About these data: all values are estimated by a machine-learned model of the named method and are neither calculated nor measured. Some random noise has been added.

For reference, the estimated r2SCAN relaxed film-substrate work of separation for an overlayer of La(111) on CrB-type TaB(111) with 9.8 atoms of F per square nanometre at the buried interface (remark: not checked against measurements) is 1.8 J/m2.
The entry for In(101) on rock salt-type VN(001) with 2.2 atoms of B per square nanometre where the two meet (remark: this method has passed no lab check, and failed one on pairs that react) records the estimated r2SCAN+rVV10 relaxed work of separation (cost per unit area of detaching the film, with the impurity on the more favourable face) as 1.45 J/m².
For Zr-ended 211 MAX-type Zr2SnC(0001) covered first with 13.3 O atoms per square nanometre and then with Cr(110) (remark: this method has passed no lab check, and failed one on pairs that react), the interfacial work of separation (both surfaces relaxed, impurity retained by the one that binds it more strongly) expected from estimated r2SCAN+rVV10 is 2.6 J/m2.
With estimated r2SCAN+rVV10, the work of separation (relaxed separated slabs minus the joined interface, per unit area, with the impurity on its preferred side) for a layer of Fe(110) on a substrate of BaO-ended BaTiO3(001) (cubic perovskite structure) with S impurities at 6.3e14 cm⁻² sandwiched between them (remark: this method failed a lab check: a work of adhesion's change between two substrates) is 0.5 J/m2.
What does estimated r2SCAN give for the relaxed film-substrate work of separation of the Rh(111)-on-ZrSiO4(100) (zircon structure) interface carrying 1.0e15 B atoms per square centimetre (remark: not checked against measurements)? 0.3 J/m².
The estimated r2SCAN+rVV10 result for the interfacial work of separation (both surfaces relaxed, impurity retained by the one that binds it more strongly) of sinoite-type Si2N2O(010) covered first with 4.7 N atoms per square nanometre and then with In(101) (remark: this method failed its lab check) is about 1.7 J/m².
Result for the Mg(0001)/ζ-Fe2N-type Mo2C(111) junction incorporating 9.2e14 atoms/cm² of F (remark: not checked against measurements), estimated r2SCAN level, relaxed adhesion energy (work per area to split the interface, minimized over which surface keeps the impurity): 1.61 J/m2.
